Estimated by a model fitted to DFT

Calculations on orthorhombic Rb$_2$Se$_3$ (110) covered by tetragonal CoPt (001) with surrogate r²SCAN+rVV10 (remark: this method failed a lab check: work of separation) yield a work of separation of 1.7 J/m^2.

Calculations on monoclinic GdNbO$_4$ (010) covered by cubic Rh (110) with surrogate r²SCAN+rVV10 (remark: this method failed a lab check: work of separation) yield a work of separation of 1.16 J/m^2.

With surrogate r²SCAN+rVV10, we obtain for Fm-3m SrTe(100) on Pnma Ca2Si(001) a work of separation of 0.64 J/m^2.

Calculations on tetragonal TaAs (103) covered by hexagonal Ru (10$\bar{1}$0) with surrogate r²SCAN+rVV10 yield a work of separation of 3.61 J/m^2.

With surrogate r²SCAN+rVV10, we obtain for a CuZn (110) coating on Si$_3$N$_4$ (0001) (α-silicon nitride type) (remark: this method failed its lab check) a work of separation of 1.43 J/m^2.

With surrogate r²SCAN+rVV10, we obtain for cubic Ag (100) covered by TaN (10$\bar{1}$1) [P$\bar{6}$2m] a work of separation of 1.99 J/m^2.

Calculations on trigonal Nd$_2$O$_2$S (0001) covered by hexagonal Pd$_2$Ge (10$\bar{1}$0) with surrogate r²SCAN+rVV10 (remark: this method failed a lab check: work of separation) yield a work of separation of 1.11 J/m^2.

Calculations on P-3m1 MgBr2(0001) on I4/mmm Bi2O2Se(101) with surrogate r²SCAN+rVV10 yield a work of separation of 0.25 J/m^2.

Calculations on Fm-3m CaF2(110) on R-3m KErS2(0001) with surrogate r²SCAN+rVV10 yield a work of separation of 0.25 J/m^2.

Calculations on hexagonal Al$_5$C$_3$N (0001) covered by monoclinic ZnWO$_4$ (110) with surrogate r²SCAN+rVV10 yield a work of separation of 1.58 J/m^2.

With surrogate r²SCAN+rVV10, we obtain for cubic ZrRu (111) covered by tetragonal CoSn$_2$ (101) a work of separation of 3.47 J/m^2.

With surrogate r²SCAN+rVV10, we obtain for cubic Si (110) covered by orthorhombic Pd$_3$S (110) (remark: this method failed a lab check: work of separation) a work of separation of 3.12 J/m^2.

Calculations on Fm-3m Ni(111) on Fd-3m NdPt2(111) with surrogate r²SCAN+rVV10 yield a work of separation of 3.47 J/m^2.

Calculations on cubic LiZn (100) covered by tetragonal YSi$_2$ (001) with surrogate r²SCAN+rVV10 yield a work of separation of 1.93 J/m^2.

With surrogate r²SCAN+rVV10, we obtain for monoclinic HfS$_3$ (001) covered by hexagonal PrBr$_3$ (10$\bar{1}$1) a work of separation of 0.18 J/m^2.

With surrogate r²SCAN+rVV10, we obtain for I4/mmm TiAl3(101) on P6422 TaSi2(10-11) a work of separation of 3.24 J/m^2.